Machine-learning estimates, not calculations

At the ML-DFT-HSE06 level, Mn on the Y site adjacent to Al on the Y site in bixbyite yttrium sesquioxide shows a binding energy of the complex (> 0 is attractive) for neutral defects of 0.41 eV.
At the ML-predicted DFT-HSE06 level, Ti on Zn's site next to interstitial Be in wurtzite ZnO (P63mc) shows a binding energy of the complex (> 0 is attractive) for (Ti_Zn-Be_i)^3+ from Ti_Zn^+ + Be_i^2+ of -1.11 eV.
According to ML-predicted DFT-r2SCAN, migration of the As interstitial in wurtzite beryllium monoxide (#186) (q=+3) has a migration barrier of 2.33 eV.
At the ML-predicted DFT-HSE06 level, Be at an interstitial site adjacent to S on the N site in gallium mononitride shows a binding energy of the complex (> 0 is attractive) for neutral defects of -0.38 eV.